| crystal | space group | theory | result |
|---|---|---|---|
| PtRb | Pm3̄m, #221 | ML-DFT-r2SCAN | longitudinal sound speed 2.72 km/s |
| AsInSe₄ | C2/c, #15 | ML-r2SCAN+rVV10 | gap slope with pressure -167 meV/GPa |
| Co₂In₉La₁₂Ni | P4/mmm, #123 | ML-DFT-r2SCAN | colour CIELAB (L*) 80.2 |
| CeNa₃Sb₂ | P3̄m1, #164 | ML-DFT-r2SCAN | gap slope with pressure -20 meV/GPa |
| O₂₅Ta₄Y₁₀ | Pm, #6 | ML-r2SCAN+rVV10 | net magnetic moment 0.000 μB/atom |
| CaO(100) (Fm3̄m)/ZrO₂(100) (Pca2₁) | - | ML-r2SCAN+rVV10 | shortest distance across 2.14 Å |
| Cu₈Fe₂K₃S₈ | I4/mmm, #139 | ML-DFT-r2SCAN | volume 18.5 Å³/atom |
| CaO₅Si₂ (110) surface | C2/c, #15 | ML-DFT-r2SCAN | tensile surface stress averaged over directions 1.88 N/m |
| Al₁₀Co₂Y | Cmcm, #63 | ML-DFT-r2SCAN | resistivity times mean free path along best axis 23.0 ×10⁻¹⁶ Ω m² |
| Ba₂Ca₃O₅ | C2/m, #12 | ML-r2SCAN+rVV10 | Poisson ratio 0.265 |
| CaGaGeIr | C2/m, #12 | ML-DFT-r2SCAN | elastic constant (C33) 120 GPa |
| Pm-3m SmRh(111) on I4/mcm BaTe2(101) | - | ML-r2SCAN+rVV10 | shortest distance across 2.63 Å |